Estimates from a network trained on simulations for known or invented materials.

Formula & Space group & Case & Method & Remark & Ionization potential [eV] \\
\hline
(112)-oriented Sb$_{2}$Si$_{2}$SnTe$_{2}$Zn$_{3}$ surface & I-4m2 & - & ML-r²SCAN+rVV10 & - & 4.91 \\
(10-14)-oriented KPrS$_{2}$ surface & R-3m & - & ML-r²SCAN+rVV10 & 4f levels left out & 4.98 \\
C4H6CdClN2O4P & P-1 & (001) surface & ML-r²SCAN+rVV10 & - & 6.98 \\
(010)-oriented B$_{24}$NbO$_{48}$Sc$_{7}$ surface & P1 & - & ML-r2SCAN & - & 4.37 \\
(100)-oriented C$_{5}$H$_{5}$NOS surface & I-4 & - & ML-r²SCAN+rVV10 & - & 5.52 \\
K8O(SO4)3 & Fm-3c & (210) surface & ML-r2SCAN & - & 3.66 \\
(10-11)-oriented CaSe$_{3}$Sr$_{2}$ surface & P-3m1 & - & ML-r2SCAN & - & 4.69 \\
(1-10)-oriented Ba$_{8}$F$_{40}$LaRh$_{7}$ surface & P-1 & - & ML-r2SCAN & - & 5.38 \\
(0001)-oriented F$_{6}$Ge$_{2}$Pb surface & P-3 & - & ML-r2SCAN & - & 6.30 \\
(100)-oriented Cu$_{8}$K$_{2}$Mg$_{2}$S$_{13}$Sb$_{4}$ surface & I222 & - & ML-r2SCAN & - & 4.92 \\
(01-18)-oriented AlRhSe$_{3}$ surface & R3m & - & ML-r²SCAN+rVV10 & - & 5.50 \\
(100)-oriented N$_{4}$Ti$_{3}$ surface & Pnma & - & ML-r²SCAN+rVV10 & - & 5.95 \\
(10-1)-oriented Ca$_{2}$N$_{3}$P surface & C2/m & - & ML-r2SCAN & - & 3.31 \\
Hg2CdZnSeS3 & P1 & (010) surface & ML-r2SCAN & - & 6.01 \\
CaSnAsN & I212121 & (102) surface & ML-r2SCAN & - & 4.36 \\
(0001)-oriented Mg$_{3}$O$_{4}$Ti surface & P-3m1 & - & ML-r2SCAN & - & 3.77 \\